About these data: all values are estimated by a machine-learned model of the named method and are neither calculated nor measured. Some random noise has been added.

The ML-predicted r2SCAN meta-GGA result for the segregation energy (negative when the best interface site is more stable than a site inside the semiconductor) of a single B interstitial at the boundary between Si(110) and a film of HfGe (remark: an idealized interface) is -3.6 eV.
The ML-predicted r²SCAN+rVV10 result for the interfacial work of separation of baddeleyite-structured HfO2(111) covered first with 6.2 atoms/nm² of N and then with Pd(001) (remark: this method failed a lab check: a work of adhesion's change between two substrates) is about 0.5 J/m².
Going by ML-predicted HSE06 hybrid DFT, the binding energy (positive if they attract) (between neutral defects) for the Al–W complex (Al$_{\mathrm{Ge}}$–W$_{\mathrm{i}}$) in Ge should be 1.5 eV.
The predicted binding energy (positive if they attract) (between neutral defects) for the vacancy-Al pair (Va$_\text{Te}$–Al$_\text{Cd}$) in cubic CdTe, using ML-predicted HSE06 hybrid DFT, is about 0.11 eV.
In ML-predicted r²SCAN+rVV10, the relaxed work of adhesion associated with W(110) on Si-ended Ti3SiC2(0001) with O impurities at 7.4e14 cm⁻² between them (remark: this method has passed no lab check, and failed one on pairs that react) is 2.1 J/m².
The ML-predicted r²SCAN+rVV10 value of the relaxed work of separation (cost per unit area of detaching the film, with the impurity on the more favourable face) for the Ir(001)/ZrSiO4(100) stack with 1.1e15 atoms/cm² of C between the layers (remark: this method failed a lab check: a work of adhesion's change between two substrates) is about 0.52 J/m².
Next is the F_i defect where amorphous HfO2 meets Si(100) (remark: an idealized interface; a learned potential made the glass), where ML-predicted r2SCAN meta-GGA puts the interface segregation energy (lowest-energy interface site minus semiconductor bulk site) at -2.02 eV.
Property: interstitial trapping energy; system: the Mo interstitial added to the dopant-decorated vacancy Ga3V in Si (remark: all defects neutral); ML-predicted HSE06 hybrid DFT value: 2.09 eV.
System: a vacancy with two S on neighbouring lattice sites in diamond cubic Si (Fd-3m) with an interstitial Au atom attached; functional: ML-predicted HSE06 hybrid DFT; attachment energy (one extra neutral interstitial joining a neutral cluster, positive if bound): 3.96 eV.
In this work, the capture energy (drop in energy on adding one neutral interstitial to the neutral cluster) for the defect in elemental silicon made by adding an interstitial N atom to the Se3V cluster at the ML-predicted HSE06 hybrid DFT level is 1.8 eV.
The predicted E_bind (neutral defects, isolated defects minus complex) for Bi_Ti-N_i in antiferrodistortive strontium titanium oxide, using ML-predicted HSE06 hybrid DFT, is about 2.91 eV.
For the work of adhesion (energy per area to part the interface into relaxed surfaces, leaving the impurity where the energy is lower) for an interface holding S at a coverage of 0.42 ML between Cu(111) and TaN-ended ε-TaN-structured TaN(11-21) (remark: this method has passed no lab check, and failed one on pairs that react), the ML-predicted r²SCAN+rVV10 value is 1.6 J/m².
Entry for a cluster of three Sb substituted next to a vacancy in diamond-cubic Ge (remark: all defects neutral): ML-predicted HSE06 hybrid DFT total cluster binding energy = 4.71 eV.
The table lists the ML-predicted r2SCAN meta-GGA segregation energy (dopant energy at the best interface site minus that inside the semiconductor) for Li at an interstitial site located at the Si(110)/NiP3 boundary (remark: an idealized interface) as -0.6 eV.
Entry for a film of Tl(0001) on W2C(111) with Cl at 12.2 atoms per nm² at the interface (remark: this method has passed no lab check, and failed one on pairs that react): ML-predicted r²SCAN+rVV10 relaxed interfacial work of separation = 1.2 J/m².
For interstitial Hf paired with C substituting for Ge in zincblende Si0.5Ge0.5 (an ordered alloy), we find the ML-predicted HSE06 hybrid DFT binding energy E_b (neutral defects, positive if bound) to be 0.62 eV.
The entry for a selenium atom occupying a nitrogen lattice site neighboring a platinum atom occupying a silicon lattice site (Se_N–Pt_Si) in beta-silicon nitride records the ML-predicted HSE06 hybrid DFT binding energy E_b for neutral pair from neutral constituents (positive if bound) as about 5.83 eV.
